1. Bi2SiO5 (100) (Cmc2_1) covered by LaNi2 (100) (Fd-3m): ML-r²SCAN+rVV10 (remark: this method failed a lab check) work of separation 2.85 J/m²
2. GeS (001) (Pnma) covered by Cu3TaSe4 (110) (P-43m): ML-r²SCAN+rVV10 (remark: this method failed a lab check) work of separation 0.51 J/m²
3. P41212 TeO2(100) on Fm-3m Cs2ZrCl6(100), fit 2: ML-r²SCAN+rVV10 (remark: this method failed a lab check) work of separation 0.23 J/m²
4. LaNbO4 (010) (C2/c) covered by InGaP2 (112) (P-4m2) [zincblende (110)]: ML-r²SCAN+rVV10 (remark: this method failed a lab check) work of separation 0.65 J/m²